Estimated by a model fitted to DFT

Within ML-estimated r2SCAN+rVV10, P63/mmc SrCuAs(10-12) on P42/m La2Pd2O5(100) is found to have a work of separation of 1.18 J/m².